Ni<sub>3</sub>W<sub>2</sub>O<sub>8</sub>(SeO<sub>3</sub>) [P-1], (010) slab, from the bulk band edges by ML-HSE06 -> ionization potential 7.5 eV
zirconium (Zr) [P6<sub>3</sub>/mmc], (21-30) slab by ML-r²SCAN -> workfunction 3.3 eV
gallium (Ga) [I4/mmm], dilute solid solution of gold by ML-r²SCAN -> solution energy relative to the elemental solute 0.0 eV
Sc3Ir [Cmcm] by ML-r2SCAN, quasi-harmonic to first order -> mean linear thermal expansion coefficient at 300 K from r2SCAN 11 ppm/°C